{"formula": "Mn2ZrSe3", "sg": "P21/m", "xc": "ML-r2SCAN+rVV10", "elastic constant C66 [GPa]": 19}
{"formula": "ZnHfIn2O6", "sg": "R3", "xc": "ML-r2SCAN+U shifted to the HSE06 gap", "direct absorption onset at α = 1 μm⁻¹ [eV]": 4.1}